Formula & Space group & Case & Functional & Remark & Result \\
\hline
Sr2Pd(BO3)2 & Pc & - & ML-r2SCAN+U & - & effective mass of a hole (m*_h) 5.5 m_e \\
NaY4TlS4 & P321 & - & ML-PBEsol & - & compression modulus 67 GPa \\
K2TiO2(O2) & C2/c & - & ML-HSE06 & - & predicted VBM–CBM gap 5.13 eV \\
LaMgSn2 & Pnma & (001) facet & an ML model of the study of adsorption in HSE06 (starting from r2SCAN's structures) & - & ΔE_H* (HSE06) -0.17 eV \\
Ti4TaOs & C2/m & (10-1) facet & ML-r2SCAN & - & workfunction 3.55 eV \\
a-W–Al–Sr–Ta–O (13.9 at.% W, 9.7 at.% Al, 7.1 at.% Sr, 1.6 at.% Ta and 67.6 at.% O) & - & - & ML-r2SCAN+rVV10 & a learned potential made the glass & modulus of elasticity in tension 49.6 GPa \\
Zn8Fe2Cu6Ag5Pd2 & P4/mmm & - & ML-r2SCAN & - & predicted VBM–CBM gap 0.00 eV \\
C3S2Cl4 & P21/c & - & ML-r2SCAN+rVV10 & - & conduction-band effective mass 3.9 m_e \\